Estimates, from a fitted model

For each compound: ML-estimated band gap E_g [eV]; ML-estimated enthalpy of formation ΔH_f [eV/atom]; ML-estimated melting point [K]; ML-estimated dielectric constant
VAl2O5 | 1.8 -3.1 2027 12
VMn2BiO6 | 2.0 -2.0 1326 15
ordered CdSi0.5Sn0.5As2 | 0.8 -0.17 1043 15
Dy0.98Eu0.02H3O3 | 5.6 -2.1 975 13
YAl2.94Fe0.06B4O12 | 4.9 -3.2 1554 10
Cs2Nb2Cl6 | 1.5 -1.8 992 6.7
P21/c Li3P2H7O10 | 7.4 -1.9 660 5.4
Cu1.7664Zn0.1536O0.96N0.12 | 2.0 -0.57 1288 9